Estimated by a model fitted to DFT

We ran ML-predicted HSE on the Re-N pair (Re_Si–Nᵢ) in 4H-SiC (P6₃mc, hexagonal) and found that its binding energy (positive if they attract) (between neutral defects) is 2 eV. When Fe on Hf's site next to Lu on Hf's site in monoclinic HfO2 (P21/c) is calculated with ML-predicted HSE, the binding energy (positive if they attract) (between neutral defects) is 0.68 eV. When the vacancy-Cr pair (Va_N–Crᵢ) in GaN is calculated with estimated HSE, the binding energy (positive if they attract) (v_N(+1) + Cr_i(0) → v_N–Cr_i(+1)) is 1.92 eV. When the Nb-Re pair (Nb_Zn–Re_Ga) in InGaZnO₄ (P2/m, monoclinic) (ordered alloy structure) is calculated with surrogate HSE, the binding energy (positive if they attract) (Fermi level at the valence band's top) is -3.47 eV. When the Br-H pair (Br_O–Hᵢ) in low quartz (SiO₂) is calculated with ML-predicted HSE, the binding energy (positive if they attract) (Br_O(-1) + H_i(-1) → Br_O–H_i(-2)) is -0.45 eV. When the Fe-Mn pair (Feᵢ–Mnᵢ) in Si is calculated with ML-estimated HSE, the binding energy (positive if they attract) (Fe_i(0) + Mn_i(0) → Fe_i–Mn_i(0)) is 0.57 eV. When the Mo-Li pair (Mo_Zr–Liᵢ) in monoclinic ZrO₂ is calculated with ML-HSE, the binding energy (positive if they attract) (between neutral defects) is 1.02 eV. When the C-Fe pair (C_O–Fe_Al) in α-Al₂O₃ (R-3c, rhombohedral) is calculated with ML-HSE, the binding energy (positive if they attract) (C_O(+4) + Fe_Al(+1) → C_O–Fe_Al(+5)) is 1.41 eV.